Estimates, from a fitted model

Columns: ML-estimated formation enthalpy [eV/atom]; ML-estimated rigidity modulus [GPa]
AgAsCS = 0.24 9.3
Pt0.97S1.98Se0.02 = -0.37 36.9
PdNa2O3 = -1.25 52
Cs7PO6 = -1.86 8.0
Cd6Y3Sb7 = -0.52 24.2
K2SeCl4 = -1.44 6.8
Pt2Cd = -0.27 58
orthorhombic Ge5I6 (space group Ibam, orthorhombic) = -0.23 8.9